Values estimated by a neural network for materials that may not exist (not first-principles results):

| Crystal | Symmetry | Method | Result |
|---|---|---|---|
| Cd$_{2}$Se$_{3}$S | Pc, #7 | ML-r²SCAN and r²SCAN+rVV10 | high-frequency dielectric constant 8.3 |
| LiAsTeS$_{6}$ | P$\bar{3}$1c, #163 | ML-r2SCAN | clamped-ion permittivity ε$_{∞}$ computed with the r2SCAN functional 9.9 |
| TeO$_{3}$ | P4/ncc, #130 | ML-HSE06 | high-frequency dielectric constant 3.91 |
| Rb$_{2}$NaVCl$_{6}$ | C2/c, #15 | ML-HSE06 | high-frequency dielectric constant 2.74 |
| P2Re2O9 | Cc | ML-r2SCAN | high-frequency dielectric constant 5.65 |
| BaBiVO$_{5}$ | P$\bar{1}$, #2 | ML-r2SCAN | high-frequency dielectric constant 3.98 |
| FeO2 | P-3m1 | ML-r²SCAN+U and r²SCAN+U+rVV10 | high-frequency dielectric constant 8.5 |
| Ba$_{2}$SbH | R$\bar{3}$m, #166 | ML-HSE06 | high-frequency dielectric constant 7.41 |
| Li$_{5}$Al$_{6}$In$_{3}$Ga$_{4}$S$_{22}$ | C2/c, #15 | ML-r2SCAN | clamped-ion permittivity ε$_{∞}$ computed with the r2SCAN functional 4.79 |
| BaCa$_{4}$Se$_{5}$ | C2/m, #12 | ML-HSE06 | high-frequency dielectric constant 4.92 |
| In$_{2}$GaGe$_{10}$BiO$_{27}$ | P$\bar{1}$, #2 | ML-r2SCAN | high-frequency dielectric constant 4.36 |
| CrGeMgO$_{6}$ | P4$_{2}$nm, #102 | ML-HSE06 | high-frequency dielectric constant 6.60 |
| NaCaBiF6 | P3 | ML-r2SCAN | high-frequency dielectric constant 2.71 |
| Na$_{3}$Ga$_{7}$B$_{2}$N$_{10}$ | Cc, #9 | ML-HSE06 | high-frequency dielectric constant 4.47 |
| K$_{2}$PO$_{3}$F | Pnma, #62 | ML-HSE06 | high-frequency dielectric constant 2.13 |
| CdBe$_{2}$Se$_{3}$ | P$\bar{4}$2$_{1}$m, #113 | ML-r2SCAN | clamped-ion permittivity ε$_{∞}$ computed with the r2SCAN functional 5.93 |
| Ca2Mg(GeO3)3 | P212121 | ML-r2SCAN | clamped-ion permittivity ε$_{∞}$ computed with the r2SCAN functional 3.12 |
| SrSiOS2 | P212121 | ML-r2SCAN | high-frequency dielectric constant 3.68 |
| PbIn$_{3}$Fe$_{3}$TiO$_{12}$ | R3, #146 | ML-HSE06 | high-frequency dielectric constant 5.47 |
| NaBiFeNbO$_{6}$ | R3, #146 | ML-HSE06 | high-frequency dielectric constant 5.23 |
| Zn$_{16}$Si$_{7}$CO$_{40}$ | Cm, #8 | ML-r2SCAN | clamped-ion permittivity ε$_{∞}$ computed with the r2SCAN functional 2.79 |
| Cr2W3O12 | R-3 | ML-r2SCAN | high-frequency dielectric constant 3.44 |
| RbGaCr2O8 | C2/m | ML-HSE06 | high-frequency dielectric constant 3.10 |
| Na14Sr7Ag3Sn7SbS32 | P-1 | ML-r2SCAN | clamped-ion permittivity ε$_{∞}$ computed with the r2SCAN functional 4.73 |